Surrogate-model predictions

Calculations on Pnnm Pd2B(101) on Pm-3m Sr3SnO(110) with estimated r²SCAN+rVV10 yield an ideal work of separation (W<sub>sep</sub>) of 1.85 J/m2.
Calculations on I4/mmm HfH2(101) on P63/mmc V2AlC(10-10) with estimated r²SCAN+rVV10 yield an ideal work of separation (W<sub>sep</sub>) of 2.05 J/m2.
With estimated r²SCAN+rVV10, we obtain for R-3m Sr2NI(0001) on Pm-3m BaSnO3(100) an ideal work of separation (W<sub>sep</sub>) of 0.24 J/m2.
With estimated r²SCAN+rVV10, we obtain for Pm-3m TaIr3(100) on Cmc21 Ca3Ti2O7(100) (remark: this method failed a lab check: work of separation) an ideal work of separation (W<sub>sep</sub>) of 2.92 J/m2.
With estimated r²SCAN+rVV10, we obtain for Tl(0001) on LiTaO3(11−20) (lithium niobate structure) (remark: this method failed a lab check: a work of adhesion's change between two substrates) a separation work of 0.47 J/m2.
Calculations on Cmcm tantalum monoboride (010) on a Pm-3m ZrRu(110) substrate with estimated r²SCAN+rVV10 yield an ideal work of separation (W<sub>sep</sub>) of 5.03 J/m2.
Calculations on P2<sub>1</sub>3 cobalt monosilicide (100) on a Cmce Ba<sub>2</sub>PdF<sub>6</sub>(100) substrate with estimated r²SCAN+rVV10 (remark: this method failed a lab check: work of separation) yield an ideal work of separation (W<sub>sep</sub>) of 1.13 J/m2.
Calculations on P63/mmc NbSe2(0001) on Pnnm OsAs2(010) with estimated r²SCAN+rVV10 (remark: this method failed a lab check: work of separation) yield an ideal work of separation (W<sub>sep</sub>) of 0.66 J/m2.
With estimated r²SCAN+rVV10, we obtain for Cmcm zirconium disilicide (010) on a Fm-3m lanthanum monotelluride (100) substrate an ideal work of separation (W<sub>sep</sub>) of 1.95 J/m2.
With estimated r²SCAN+rVV10, we obtain for Cmcm titanium disilicide (021) on a Pm-3m NbIr<sub>3</sub>(110) substrate an ideal work of separation (W<sub>sep</sub>) of 5.36 J/m2.
With estimated r²SCAN+rVV10, we obtain for Fm-3m holmium monosulfide (100) on a Pnma SRO(100) substrate an ideal work of separation (W<sub>sep</sub>) of 2.47 J/m2.
Calculations on Cmmm Ta<sub>5</sub>B<sub>6</sub>(010) on an I4<sub>1</sub>md niobium phosphide (101) substrate with estimated r²SCAN+rVV10 yield an ideal work of separation (W<sub>sep</sub>) of 3.92 J/m2.
Calculations on P2<sub>1</sub>/c bismuth oxide (010) on a Pnnm osmium diantimonide (010) substrate with estimated r²SCAN+rVV10 yield an ideal work of separation (W<sub>sep</sub>) of 0.29 J/m2.
With estimated r²SCAN+rVV10, we obtain for Pm-3n tungsten(100) on a Fm-3m yttrium dihydride (110) substrate an ideal work of separation (W<sub>sep</sub>) of 2.89 J/m2.
With estimated r²SCAN+rVV10, we obtain for R-3m RbNdS2(0001) on P42/nmc HfO2(101) an ideal work of separation (W<sub>sep</sub>) of 0.26 J/m2.
Calculations on R-3m antimony(0001) on a R-3c gallium oxide (0001) substrate with estimated r²SCAN+rVV10 (remark: this method failed a lab check: work of separation) yield an ideal work of separation (W<sub>sep</sub>) of 0.47 J/m2.
Calculations on P-3m1 Ba<sub>5</sub>Ta<sub>4</sub>O<sub>15</sub>(0001) on a P6<sub>3</sub>/mmc molybdenum disulfide (0001) substrate with estimated r²SCAN+rVV10 yield an ideal work of separation (W<sub>sep</sub>) of 0.39 J/m2.
With estimated r²SCAN+rVV10, we obtain for Cmcm zirconium monosilicide (001) on an I4/mcm Mo<sub>5</sub>Ge<sub>3</sub>(101) substrate an ideal work of separation (W<sub>sep</sub>) of 4.12 J/m2.
Calculations on Im-3m sodium(110) on a R-3c nickel carbide (01-12) substrate with estimated r²SCAN+rVV10 yield an ideal work of separation (W<sub>sep</sub>) of 1.71 J/m2.
Calculations on Im-3m lithium(100) on an Immm RbO(011) substrate with estimated r²SCAN+rVV10 (remark: this method failed a lab check: work of separation) yield an ideal work of separation (W<sub>sep</sub>) of 0.44 J/m2.
Calculations on P-62m TaN(10-10) on P-421c Pd4S(100) with estimated r²SCAN+rVV10 yield an ideal work of separation (W<sub>sep</sub>) of 4.21 J/m2.
With estimated r²SCAN+rVV10, we obtain for Immm Nb<sub>3</sub>B<sub>4</sub>(001) on a P-43m copper tantalum selenide (110) substrate (remark: this method failed a lab check: work of separation) an ideal work of separation (W<sub>sep</sub>) of 1.96 J/m2.
With estimated r²SCAN+rVV10, we obtain for Fm-3m cobalt(100) on a R-3c gallium fluoride (10-14) substrate (remark: this method failed a lab check: work of separation) an ideal work of separation (W<sub>sep</sub>) of 1.03 J/m2.
Calculations on lead(111) bonded to barium fluoride (111) with estimated r²SCAN+rVV10 (remark: this method failed a lab check: a work of adhesion's change between two substrates) yield a separation work of 0.31 J/m2.